{"formula": "Al0.3125Ga0.6875As/Zn0.5625Cd0.1875Mg0.25Se on In0.375Ga0.625As(001)", "xc": "ML-HSE06 + spin-orbit coupling", "remark": "this method failed a lab check", "CBO (Zn0.5625Cd0.1875Mg0.25Se − Al0.3125Ga0.6875As) [eV]": -0.10}
{"formula": "La(111)/scheelite-structured LiYF4(112) interface", "xc": "ML-r2SCAN+rVV10", "remark": "this method failed a lab check", "ideal work of separation (W_sep) [J/m^2]": 0.72}
{"formula": "Zr2CdFe5", "sg": "#123", "xc": "ML-DFT (r2SCAN)", "predicted energy gap [eV]": 0.00}
{"formula": "(012)-oriented SrSm2MgO6 surface", "sg": "#14", "case": "from the bulk band edges", "xc": "ML-hybrid DFT (HSE06)", "remark": "4f levels left out", "VBM depth below vacuum [eV]": 6.15}
{"formula": "film of HfB2 on O-terminated diamond(110)", "xc": "ML-r2SCAN with HSE06 band edges", "remark": "this method failed a lab check", "electron barrier height [eV]": 3.35}
{"formula": "(101)-oriented L10 PdCd surface", "xc": "ML-RPBE", "RPBE E_ad(OOH) [eV]": 3.94}
{"formula": "Zr(0001)/zircon-structured YVO4(100) interface", "xc": "ML-r2SCAN+rVV10", "remark": "this method failed a lab check", "ideal work of separation (W_sep) [J/m^2]": 2.20}
{"formula": "KNb0.75Sb0.25O3/KTaO3 on BaTiO3(001)", "xc": "an ML model of a dielectric-dependent hybrid + spin-orbit coupling", "remark": "this method failed a lab check", "VBO (KNb0.75Sb0.25O3 − KTaO3) [eV]": -0.03}
{"formula": "In0.8125Al0.125Ga0.0625As/In0.125Al0.375Ga0.5As0.1875Sb0.8125 heterojunction, coherently strained to (001)-oriented GaSb", "xc": "ML-HSE06 + spin-orbit coupling", "remark": "this method failed a lab check", "CBO (In0.125Al0.375Ga0.5As0.1875Sb0.8125 − In0.8125Al0.125Ga0.0625As) [eV]": 0.88}
{"formula": "a-Al2O3 with a crystalline Zn3Co overlayer, with 4.5 interfacial O atoms per nm²", "xc": "ML-DFT (r2SCAN)", "remark": "a learned potential made the glass; this method failed a lab check", "Φ_m,eff [eV]": 5.04}
{"formula": "Cu2ZnGeTe4", "sg": "#82", "case": "Al_Ge defect", "xc": "ML-r2SCAN+rVV10 with HSE06 band edges", "remark": "further charges may be stable", "(0/-1) acceptor level above the valence band [eV]": 0.02}
{"formula": "omega-Hf", "case": "dilute Y impurity", "xc": "ML-DFT (r2SCAN)", "solution enthalpy referenced to the pure solute element [eV]": 0.57}
{"formula": "Mn2InO6", "sg": "#162", "xc": "ML-DFT (r2SCAN)", "bulk modulus B [GPa]": 190}
{"formula": "(110)-oriented SrGeS3 surface", "sg": "#14", "xc": "ML-r2SCAN+rVV10", "VBM depth below vacuum [eV]": 5.64}
{"formula": "Sc6RhC4", "sg": "#139", "xc": "ML-r2SCAN, quasi-harmonic to first order", "direction-averaged linear expansion coefficient α_L(300 K) computed with the r2SCAN functional [10⁻⁶/K]": 7.8}
{"formula": "In0.6875Al0.3125P/GaAs heterojunction, coherently strained to (110)-oriented InP", "xc": "ML-HSE06 + spin-orbit coupling", "remark": "this method failed a lab check", "VBO (In0.6875Al0.3125P − GaAs) [eV]": -0.64}